Machine-learning estimates, not calculations

compound  functional  remark  work of separation [J/m²]
Co2MnSi (111) on a BaSiF6 (11-20) substrate  estimated r2SCAN+rVV10  this method failed a lab check: work of separation  0.51
WSe2 (0001) on a Bi2Se3 (0001) substrate  estimated r2SCAN+rVV10  -  0.28
ThTe (110) on a CaO2 (001) substrate  estimated r2SCAN+rVV10  this method failed a lab check: work of separation  5.81
Fm-3m TiN(100) on P63/mmc Ti2GaN(0001)  estimated r2SCAN+rVV10  -  3.11
AlTi4N3 (0001) on a CuAl2 (211) substrate  estimated r2SCAN+rVV10  -  4.06
LaMg (110) on an In (101) substrate  estimated r2SCAN+rVV10  -  1.78
Cmcm BaPd(111) on P-6m2 MoP(10-10)  estimated r2SCAN+rVV10  -  2.15
Co2MnSi (111) on a Ru (0001) substrate  estimated r2SCAN+rVV10  -  4.57
hexagonal C (0001) on a La2BiO2 (101) substrate  estimated r2SCAN+rVV10  -  0.44
TiSi2 (010) (Cmcm) on an InPO4 (010) substrate  estimated r2SCAN+rVV10  this method failed a lab check: work of separation  2.01
Pm-3m LaPb3(110) on I4/mmm Pa(110)  estimated r2SCAN+rVV10  -  2.03
Pt (100) on a Ba3P2O8 (0001) substrate  estimated r2SCAN+rVV10  this method failed a lab check: work of separation  0.53
tetragonal YSi2 (001) on an Ag2ZnSnS4 (001) substrate  estimated r2SCAN+rVV10  this method failed a lab check: work of separation  1.11
Li(110) on HfO2(001) (baddeleyite structure)  estimated r2SCAN+rVV10  this method failed a lab check: a work of adhesion's change between two substrates  1.51
R-3m HgIn(01-12) on R-3m LiPb(11-20)  estimated r2SCAN+rVV10  -  0.93
ZnPtF6 (01-12) on a Ca2Ga2O5 (010) substrate  estimated r2SCAN+rVV10  -  1.32